Estimated by a model fitted to DFT

With ML-estimated r2SCAN+rVV10, we obtain for tetragonal In (001)/orthorhombic NaAlF4 (010) (remark: this method failed a lab check: work of separation) a work of separation of 0.19 J/m².
Calculations on tetragonal Ni2B (101)/cubic AgBr (110) with ML-estimated r2SCAN+rVV10 (remark: this method failed a lab check: work of separation) yield a work of separation of 1.55 J/m².
With ML-estimated r2SCAN+rVV10, we obtain for tetragonal RuO2 (110)/tetragonal Ni2B (211) a work of separation of 2.44 J/m².
Calculations on Im-3m Fe(111) on Cmc21 Y3GaO6(110) with ML-estimated r2SCAN+rVV10 (remark: this method failed a lab check: work of separation) yield a work of separation of 1.38 J/m².
Calculations on orthorhombic Cr3C2 (101)/trigonal Ni2In3 (10-10) with ML-estimated r2SCAN+rVV10 yield a work of separation of 3.01 J/m².
With ML-estimated r2SCAN+rVV10, we obtain for cubic TiN (100)/cubic VFeSb (110) (remark: this method failed a lab check: work of separation) a work of separation of 1.79 J/m².
With ML-estimated r2SCAN+rVV10, we obtain for P63/mmc Co(10-10) on Pm-3m KZnF3(110) (remark: this method failed a lab check: work of separation) a work of separation of 0.89 J/m².
With ML-estimated r2SCAN+rVV10, we obtain for cubic Rh (110)/cubic LaTe (100) a work of separation of 2.9 J/m².
Calculations on C2 Ni5Ge3(100) on P-3m1 SrMg2Bi2(10-11) with ML-estimated r2SCAN+rVV10 (remark: this method failed a lab check: work of separation) yield a work of separation of 1.52 J/m².
With ML-estimated r2SCAN+rVV10, we obtain for hexagonal Ru (10-10)/cubic MgAu (110) a work of separation of 3.36 J/m².
Calculations on cubic FeNi3 (111)/cubic Ni3Ge (100) with ML-estimated r2SCAN+rVV10 yield a work of separation of 4.76 J/m².
Calculations on hexagonal Zn (0001)/cubic GaAs (110) with ML-estimated r2SCAN+rVV10 (remark: this method failed a lab check: work of separation) yield a work of separation of 0.64 J/m².
Calculations on TiSi2 (021) (Cmcm)/cubic Pb (100) with ML-estimated r2SCAN+rVV10 yield a work of separation of 1.27 J/m².
With ML-estimated r2SCAN+rVV10, we obtain for R3m NiS(10-11) on P42/mnm SnO2(101) (remark: this method failed a lab check: work of separation) a work of separation of 1.29 J/m².
With ML-estimated r2SCAN+rVV10, we obtain for Pnma IrSi(101) on P4/nmm TaMoN(001) a work of separation of 1.87 J/m².
With ML-estimated r2SCAN+rVV10, we obtain for hexagonal Ru (10-11)/hexagonal NbAu2 (10-11) a work of separation of 4.58 J/m².
With ML-estimated r2SCAN+rVV10, we obtain for rhombohedral La4Ti3O12 (0001)/rhombohedral ZnPdF6 (01-12) a work of separation of 0.94 J/m².
Calculations on cubic MgPd (110)/cubic SrTiO3 (110) with ML-estimated r2SCAN+rVV10 (remark: this method failed a lab check: work of separation) yield a work of separation of 1.34 J/m².
Calculations on cubic Ir (100)/tetragonal Bi2OS2 (001) with ML-estimated r2SCAN+rVV10 (remark: this method failed a lab check: work of separation) yield a work of separation of 2.28 J/m².
Calculations on rhombohedral CuGaO2 (01-12)/hexagonal AgCoO2 (10-10) with ML-estimated r2SCAN+rVV10 yield a work of separation of 1.31 J/m².
With ML-estimated r2SCAN+rVV10, we obtain for P6/mmm LaGa2(0001) on Pm-3m NdB6(111) a work of separation of 1.91 J/m².
Calculations on tetragonal TiGa3 (112)/hexagonal ZnO (10-10) with ML-estimated r2SCAN+rVV10 (remark: this method failed a lab check: work of separation) yield a work of separation of 1.7 J/m².
Calculations on Ca(111) on Sb2O3(100) (valentinite structure) with ML-estimated r2SCAN+rVV10 (remark: this method failed a lab check: a work of adhesion's change between two substrates) yield a work of separation of 0.76 J/m².
With ML-estimated r2SCAN+rVV10, we obtain for orthorhombic BaPd (010)/hexagonal NbB2 (10-11) a work of separation of 1.44 J/m².